About these data: all values are estimated by a machine-learned model of the named method and are neither calculated nor measured. Some random noise has been added.

The defect-pair binding energy obtained with ML-estimated HSE06 for interstitial O as a nearest neighbour of a single Nb interstitial in germanium (remark: all defects neutral) is 0.69 eV.
The ML-estimated HSE06 number for the binding energy (energy released when two neutral defects form a neutral pair) of Ge containing substitutional Ru and the As-on-Ge substitution as nearest neighbours is 0.7 eV.
Modelling the complex formed when one Ni atom in an interstitial position joins the vacancy-dopant cluster Mg4V in Ge (Fd-3m) (remark: all defects neutral) with ML-estimated HSE06, one finds that the interstitial-to-cluster binding energy is 1.4 eV.
For the incremental binding energy (separate cluster and interstitial minus the combined complex, all neutral) of an extra Pd atom between lattice sites attached to the vacancy-centred Bi2V cluster in Ge, ML-estimated HSE06 yields 1.7 eV.
Entry for the nearest-neighbour configuration of substitutional Ru on the Si site and Nb occupying one Si site in silicon: ML-estimated HSE06 binding energy (energy released when two neutral defects form a neutral pair) = 2.4 eV.
